Approximate values from a learned model for known or invented materials (not calculations):

| compound | symmetry | method | result |
|---|---|---|---|
| CaSnB12 | Fm-3m | ML-DFT (r2SCAN) | average linear thermal expansivity at room temperature 5.2 ×10⁻⁶ K⁻¹ |
| NaGa3N2 | Im-3 | ML-r²SCAN, quasi-harmonic to first order | mean linear thermal expansion coefficient at room temperature from r2SCAN 11.3 ×10⁻⁶ K⁻¹ |
| BaSc5CoGe4 | Pmc2_1 | ML-r²SCAN, quasi-harmonic to first order | mean linear thermal expansion coefficient at room temperature from r2SCAN 12.1 ×10⁻⁶ K⁻¹ |
| CaY5TaN2O7 | Immm | ML-DFT (r2SCAN) | average linear thermal expansivity at room temperature 7.9 ×10⁻⁶ K⁻¹ |
| Fe3C | P6322 | ML-r²SCAN, quasi-harmonic to first order | mean linear thermal expansion coefficient at room temperature from r2SCAN 10.1 ×10⁻⁶ K⁻¹ |
| FeN2Se2 | C2/m | ML-r²SCAN+rVV10, quasi-harmonic to first order | mean linear thermal expansion coefficient at room temperature from r2SCAN 21.7 ×10⁻⁶ K⁻¹ |
| LaScTaBi | Cmcm | ML-r²SCAN+rVV10, quasi-harmonic to first order | mean linear thermal expansion coefficient at room temperature from r2SCAN 9.8 ×10⁻⁶ K⁻¹ |
| ScNbO4 | I-4m2 | ML-r²SCAN, quasi-harmonic to first order | mean linear thermal expansion coefficient at room temperature from r2SCAN 3.1 ×10⁻⁶ K⁻¹ |
| RaTc2PbF14 | R-3 | ML-r²SCAN, quasi-harmonic to first order | mean linear thermal expansion coefficient at room temperature from r2SCAN 24.9 ×10⁻⁶ K⁻¹ |
| PtAg8 | I4/mmm | ML-r²SCAN, quasi-harmonic to first order | mean linear thermal expansion coefficient at room temperature from r2SCAN 17.9 ×10⁻⁶ K⁻¹ |
| Rb4GeO4 | P-3m1 | ML-r²SCAN, quasi-harmonic to first order | mean linear thermal expansion coefficient at room temperature from r2SCAN 22.4 ×10⁻⁶ K⁻¹ |
| Tm3Pa2TeMo3O20 | P4_2/m | ML-r²SCAN, quasi-harmonic to first order | mean linear thermal expansion coefficient at room temperature from r2SCAN 6.6 ×10⁻⁶ K⁻¹ |